Estimates, from a fitted model

For each compound: ML-estimated static permittivity; ML-estimated polycrystalline shear modulus [GPa]; ML-estimated band gap E_g [eV]; ML-estimated Young modulus [GPa]; ML-estimated heat of formation [eV per atom]
Cs₃Li₉WN₆ 12 25.1 2.36 63 -0.59
CaZn₂Fe₂O₆ 17 56 1.97 150 -2.0
Eu₂NiB₄O₁₀ 10 75 3.05 197 -2.8
Hg₃RhBr₉ 9 7.1 2.24 18.7 -0.58
AgTa₀.₅₁Nb₀.₄₉O₃ 410 69 2.79 174 -2.2
cubic VO₂F (Pm3̄m) 29 32.4 2.29 75 -2.5
Ho3AlO6 13 76 6.13 196 -3.8
Ba₂CeSbO₆ 21 58 2.26 150 -3.0
CaMgO2 11 96 6.99 228 -3.2
KZnS4As 8 11.0 2.69 28.2 -0.73
FeBHO₃ 7.8 42.2 3.25 106 -1.9
Mn₂ZnSi₂O₇ 10 51 4.83 128 -2.6
YMnS₃ 18 33.4 1.25 83 -1.6
CuGe₂HgO₆ 9 33.9 2.92 91 -1.4
Cd2HgWSe6 (P21/c) 17 14.3 1.53 37.6 -0.44
K2Hf7Se15 16 16.0 1.29 40.6 -1.5